{"compound": "In5Al7", "space_group": "P-3m1", "system": "(10-10) surface plane", "method": "ML-DFT-r2SCAN", "E_vac − EF [eV]": 4.03}
{"compound": "Li4CdP2", "space_group": "R-3m", "system": "(10-11) surface plane, from the bulk band edges", "method": "ML-DFT-HSE06", "IP [eV]": 3.70}